Machine-learning estimates, not calculations

hexagonal Nb3Se4(10-10)/monoclinic Ni3Sn4(20-1) interface | estimated r2SCAN+rVV10 | work per unit area to separate the interface into two free surfaces 1.42 J/m²
orthorhombic Nb2B3(010)/orthorhombic SrZnO2(100) interface | estimated r2SCAN+rVV10 (remark: this method failed a lab check: work of separation) | work per unit area to separate the interface into two free surfaces 1.92 J/m²
cubic LaCd(100)/rhombohedral MgCN2(11-20) interface | estimated r2SCAN+rVV10 (remark: this method failed a lab check: work of separation) | work per unit area to separate the interface into two free surfaces 1.09 J/m²
Chevrel-phase Mo3Te4(01-12)/cubic LuPd(100) interface | estimated r2SCAN+rVV10 | work per unit area to separate the interface into two free surfaces 1.95 J/m²
R-3m B(01-12) on F-43m BN(100) | estimated r2SCAN+rVV10 | work per unit area to separate the interface into two free surfaces 3.72 J/m²
P63/mcm Sc5Si3(0001) on I4/mcm TlInSe2(100) | estimated r2SCAN+rVV10 (remark: this method failed a lab check: work of separation) | work per unit area to separate the interface into two free surfaces 1.9 J/m²
hexagonal Co(0001)/cubic SrF2(111) interface | estimated r2SCAN+rVV10 (remark: this method failed a lab check: work of separation) | work per unit area to separate the interface into two free surfaces 0.45 J/m²
I4/mmm In(110) on I-4 ZnGa2S4(100) | estimated r2SCAN+rVV10 (remark: this method failed a lab check: work of separation) | work per unit area to separate the interface into two free surfaces 0.7 J/m²
tetragonal AlInP2(112) [zincblende (110)]/cubic Li2Te(110) interface | estimated r2SCAN+rVV10 | work per unit area to separate the interface into two free surfaces 0.47 J/m²
bcc Mo(100)/cubic AuZn(111) interface | estimated r2SCAN+rVV10 | work per unit area to separate the interface into two free surfaces 3.59 J/m²
I4/mmm Sr2TiO4(001) on C2221 Y3TaO7(010) | estimated r2SCAN+rVV10 | work per unit area to separate the interface into two free surfaces 0.9 J/m²
Fm-3m Ca(111) on P-6m2 NbN(10-10) | estimated r2SCAN+rVV10 | work per unit area to separate the interface into two free surfaces 2.48 J/m²
cubic TaC(100)/orthorhombic SrNbO3(100) interface | estimated r2SCAN+rVV10 | work per unit area to separate the interface into two free surfaces 2.27 J/m²
P6/mmm ScB2(11-20) on Fm-3m ScS(100) | estimated r2SCAN+rVV10 | work per unit area to separate the interface into two free surfaces 2.15 J/m²
orthorhombic InS(100)/tetragonal InGaAs2(100) [zincblende (110)] interface | estimated r2SCAN+rVV10 | work per unit area to separate the interface into two free surfaces 0.76 J/m²
Cmcm ScGe2(010) on C2/c BiO2(100) | estimated r2SCAN+rVV10 (remark: this method failed a lab check: work of separation) | work per unit area to separate the interface into two free surfaces 4.6 J/m²
hexagonal Zn(0001)/orthorhombic InPO4(010) interface | estimated r2SCAN+rVV10 (remark: this method failed a lab check: work of separation) | work per unit area to separate the interface into two free surfaces 0.7 J/m²
orthorhombic LaOS(110)/hexagonal InN(10-10) interface | estimated r2SCAN+rVV10 | work per unit area to separate the interface into two free surfaces 1.53 J/m²
β′-NbRu(110)/tetragonal CrO2(110) interface | estimated r2SCAN+rVV10 | work per unit area to separate the interface into two free surfaces 3.47 J/m²
tetragonal Ir3Si(001)/hexagonal C(0001) interface | estimated r2SCAN+rVV10 | work per unit area to separate the interface into two free surfaces 0.5 J/m²
wurtzite-type BeO(10−10)/Y(0001) interface | estimated r2SCAN+rVV10 (remark: this method failed a lab check: a work of adhesion's change between two substrates) | reversible work per unit area to separate the interface into two free surfaces 0.92 J/m²
ε-GaSe(0001)/rhombohedral Sb2Te3(0001) interface | estimated r2SCAN+rVV10 | work per unit area to separate the interface into two free surfaces 0.22 J/m²
cubic LaRh2(100)/monoclinic ZrSe3(001) interface | estimated r2SCAN+rVV10 (remark: this method failed a lab check: work of separation) | work per unit area to separate the interface into two free surfaces 1.79 J/m²
wurtz-stannite Cu2ZnSiS4(010)/trigonal CaZn2P2(0001) interface | estimated r2SCAN+rVV10 | work per unit area to separate the interface into two free surfaces 0.6 J/m²